A fitted model's guesses for possibly hypothetical materials (not first-principles results)

ML-r²SCAN gives rhombohedral BaCa(SeO4)2 in #148 (remark: without LO-TO splitting) a highest optical phonon frequency at Γ of 899 cm-1. ML-r²SCAN gives crystalline ZnRe on amorphous HfSiO4 (remark: a learned potential made the glass; this method failed a lab check) an EWF of 4.34 eV. ML-r²SCAN predicts that the monoclinic Ca11ZrC24(001) surface in #12 has an IP of 3.18 eV. ML-HSE predicts that RbAuSe in Cmcm has an electronic contribution to the dielectric constant of 4.37. ML-r²SCAN predicts that Ni and Sb on each other's sites in Hf6NiSb2 in P-62m (charge: 0) has a ΔE for site exchange of a nearby atom pair of 2.37 eV. ML-r²SCAN+rVV10 predicts that 1L-MoSi2N4/AuAl2 (111) has an ideal work of separation (unrelaxed) of 0.30 J/m^2. ML-r²SCAN gives the AlN (000-1)–Lu3Si5 interface a specific interface energy γi of 1.29 J/m^2. ML-r²SCAN predicts that tetragonal K2UTeO7 in #121 has an electronic contribution to the dielectric constant of 3.60. ML-r²SCAN predicts that crystalline Re3Cr on amorphous Al2O3 (remark: a learned potential made the glass; this method failed a lab check) has an EWF of 4.60 eV. ML-r²SCAN gives monoclinic AgCdGaS3 in #8 (remark: without LO-TO splitting) a highest optical phonon frequency at Γ of 368 cm-1. ML-r²SCAN+rVV10 with HSE06 band edges predicts that C2/m Ni3Sn4(001) on Cmcm InVO4(011) (remark: this method failed a lab check) has an n-type Schottky barrier of 1.23 eV. ML-r²SCAN+U gives monoclinic Ni2As6O13 in #12 a compression modulus of 48.7 GPa. ML-r²SCAN gives cubic VO in #198 an average linear thermal expansion coefficient at 300 K of 7.1 ppm/°C. an ML model of the study of adsorption in HSE06+D4 (starting from r²SCAN+rVV10's structures) predicts that the tetragonal Ag2BaSnTe4(100) surface in #82 has an E_ads(S) from HSE06+D4 of -0.21 eV. an ML model of the study of a defect (r²SCAN, against HSE06's band edges, with one trapped carrier's self-interaction removed) gives aluminum-site cobalt (CoAl) in orthorhombic AlS in #58 (remark: further charges may be stable) a ΔHf of the defect at EF = E_VBM + Eg/2 in its most favorable growth limit of 1.54 eV. ML-r²SCAN+rVV10 gives monoclinic NaAgZrTe3 in #11 (remark: without LO-TO splitting) a highest optical phonon frequency at Γ of 198 cm-1. ML-HSE06, on the structure from r²SCAN+U gives Na3SrFe2(PO4)3 in C2/c an electronic contribution to the dielectric constant of 2.74. ML-r²SCAN predicts that the (010) surface of Na3Bi2InS6 in C2/m has an IP of 5.22 eV. ML-r²SCAN with HSE06 band edges predicts that the Si (111)–ScIn3 interface (remark: this method failed a lab check) has an n-type Schottky barrier of 0.27 eV. ML-r²SCAN, quasi-harmonic to first order gives Cd4BeO5 in I41/amd an average linear CTE at 300 K (r2SCAN) of 10.5 ppm/°C. ML-r²SCAN+rVV10 predicts that tetragonal Zn3Si2Hg2Ge6Te17 in #122 has a CBM effective mass of 0.52 mₑ. ML-r²SCAN+rVV10 gives 1L-WS2/Zr (0001) an ideal work of separation (unrelaxed) of 2.49 J/m^2. ML-HSE06+SOC predicts that the interface of Ga0.875Al0.125P with Ga0.625In0.375As (substrate: Ge(110)) (remark: this method failed a lab check) has a valence band offset Ev(Al0.125Ga0.875P) − Ev(In0.375Ga0.625As) of -0.61 eV. ML-r²SCAN+rVV10 predicts that a neutral P vacancy in InTlP2 in I-42d (P-rich) has an E_f of 1.66 eV.